Machine-learning estimates, not calculations

estimated HSE06 hybrid DFT gives Na on Hf's site next to Nb on Hf's site in monoclinic HfO2 (P21/c) (remark: shallow levels aren't counted) an E(+1/0) - E_VBM of 0.66 eV.

ML-estimated HSE06 hybrid DFT predicts that Be on Si's site next to vanadium (V, which isn't a vacancy) on C's site in 3C-SiC (F-43m) (remark: shallow levels aren't counted) has an E_CBM - E(+2/+1) of 2 eV.

ML-predicted HSE06 hybrid DFT predicts that Be on Al's site next to Be on Al's site in alpha-Al2O3 (R-3c) (remark: shallow levels aren't counted) has an E_CBM - E(−1/−2) of 6.06 eV.